Surrogate-model predictions for materials that may not exist (not calculations):

When Cd<sub>6</sub>GaAg<sub>2</sub>BS<sub>10</sub> (Cm, no. 8) is calculated with ML-DFT (r2SCAN), the predicted electronic band gap is 1.0 eV.
We ran ML-DFT (r2SCAN) on SrZn2GeO (Cmcm) and found that its predicted electronic band gap is 0.0 eV.
We ran ML-r2SCAN+U+rVV10 on Co<sub>3</sub>O<sub>5</sub>F (P2/m, no. 10) and found that its predicted electronic band gap is 0.0 eV.
We ran ML-DFT (r2SCAN) on Co<sub>9</sub>Sn<sub>7</sub>Te<sub>10</sub>Pt<sub>21</sub>Pb<sub>2</sub> (P3m1, no. 156) and found that its predicted electronic band gap is 0.0 eV.
We ran ML-DFT (r2SCAN) on Ba<sub>2</sub>Ir<sub>3</sub>CuSn<sub>4</sub> (P1, no. 1) and found that its predicted electronic band gap is 0.0 eV.
When ordered Al<sub>0.5</sub>Ga<sub>0.5</sub>ZnSn (P-6m2, no. 187) is calculated with ML-DFT (r2SCAN), the predicted electronic band gap is 0.0 eV.
When Lu2BeO4 (I4/mmm) is calculated with ML-DFT (r2SCAN), the predicted electronic band gap is 2.5 eV.
We ran ML-DFT (r2SCAN) on Ca3LaAu4 (P4/mmm) and found that its predicted electronic band gap is 0.0 eV.
When InBiSbAsF12 (R-3) is calculated with ML-DFT (r2SCAN), the predicted electronic band gap is 3.8 eV.
When Sr<sub>6</sub>Mg<sub>9</sub>In<sub>3</sub>Si<sub>8</sub>Au<sub>2</sub> (Immm, no. 71) is calculated with ML-r2SCAN+rVV10, the predicted electronic band gap is 0.0 eV.
When Ta10Ag (C2/m) is calculated with ML-DFT (r2SCAN), the predicted electronic band gap is 0.0 eV.
We ran ML-DFT (r2SCAN) on Ga<sub>3</sub>Sc (P-3m1, no. 164) and found that its predicted electronic band gap is 0.0 eV.
When Ba<sub>6</sub>RhAu (P-31c, no. 163) is calculated with ML-DFT (r2SCAN), the predicted electronic band gap is 0.0 eV.
When LaPt<sub>3</sub>Si<sub>2</sub> (C2/m, no. 12) is calculated with ML-DFT (r2SCAN), the predicted electronic band gap is 0.0 eV.
We ran ML-DFT (r2SCAN) on La<sub>2</sub>Ru<sub>3</sub>RhGe<sub>4</sub> (P-4m2, no. 115) and found that its predicted electronic band gap is 0.0 eV.
We ran ML-DFT (r2SCAN) on Zr<sub>21</sub>BiSb<sub>2</sub> (R-3, no. 148) and found that its predicted electronic band gap is 0.0 eV.